Surrogate-model predictions

According to ML-predicted HSE06, a defect pair of B on the La site and Br on the O site in hexagonal lanthanum oxide (space group P-3m1, trigonal) (remark: shallow levels aren't counted) has a transition level above valence band (+1/-1) of 4.47 eV. At the ML-HSE06 level, Sb migration by the interstitial mechanism in SnO (space group P4/nmm) (tetragonal, charge +5) shows a migration barrier of 1.59 eV. According to estimated HSE06, W on B's site next to Y on B's site in cubic BAs (space group F-43m) (remark: shallow levels aren't counted) has a transition level above valence band (+1/0) of 1.36 eV. At the ML-HSE06 level, a defect pair of Si on the Zr site and Sn on the Zr site in monoclinic zirconia (remark: shallow levels aren't counted) shows a transition level above valence band (+1/0) of 0.76 eV. According to surrogate HSE06, a defect pair of Ga on the Sr site and a Sr vacancy defect in antiferrodistortive strontium titanate has a binding energy (positive if they attract) (Ga_Sr(+1) + v_Sr(-2) → Ga_Sr–v_Sr(-1)) of 0.14 eV. At the ML-HSE06 level, a defect pair of Re on the B site and Se on the N site in h-boron nitride (remark: shallow levels aren't counted) shows a transition level above valence band (0/-1) of 4.1 eV. At the ML-predicted HSE06 level, a defect pair of Li on the Cu site and H in an interstitial position in cuprite cuprous oxide (remark: shallow levels aren't counted) shows a transition level above valence band (+1/0) of 0.9 eV. According to ML-predicted HSE06, a defect pair of P on the O site and Si on the Al site in sapphire (alumina) (remark: shallow levels aren't counted) has a transition level above valence band (+6/+4) of 0.47 eV. According to ML-estimated HSE06, a defect pair of Mg on the Ge site and Ni in an interstitial position in α-quartz germanium dioxide (space group P3<sub>1</sub>21, trigonal) has a binding energy (positive if they attract) (Mg_Ge(-1) + Ni_i(0) → Mg_Ge–Ni_i(-1)) of 2.39 eV. At the surrogate HSE06 level, a defect pair of Co on a lattice site and Li in an interstitial position in diamond-cubic germanium (space group Fd-3m, cubic) shows a binding energy (positive if they attract) (Co_Ge(0) + Li_i(+1) → Co_Ge–Li_i(+1)) of 0.24 eV. At the estimated HSE06 level, K on Si's site next to S on O's site in α-quartz SiO2 (space group P3221) shows a binding energy (positive if they attract) (between neutral defects) of 4.31 eV. At the surrogate r2SCAN level, v<sub>Nb</sub>-mediated F<sub>Nb</sub> diffusion in bcc niobium shows a migration barrier of 1.05 eV. According to estimated HSE06, a defect pair of Mg on the C site and a Si antisite on the C site in 4H-silicon carbide (space group P6<sub>3</sub>mc, hexagonal) has a binding energy (positive if they attract) (Mg_C(0) + Si_C(0) → Mg_C–Si_C(0)) of 0.89 eV. According to ML-estimated HSE06, Sb on Al's site next to a vacancy of N in wurtzite AlN (space group P63mc) has a binding energy (positive if they attract) (Fermi level at the conduction band's bottom) of 3.57 eV. At the ML-HSE06 level, a defect pair of K on the Si site and Ta on the Si site in zircon-type hafnium silicate (remark: shallow levels aren't counted) shows a transition level above valence band (+1/0) of 1.24 eV. According to ML-HSE06, a defect pair of K on the Hf site and La on the Hf site in o-hafnium oxide (space group Pca2<sub>1</sub>, orthorhombic) (remark: shallow levels aren't counted) has a transition level below conduction band (-1/-2) of 4.92 eV.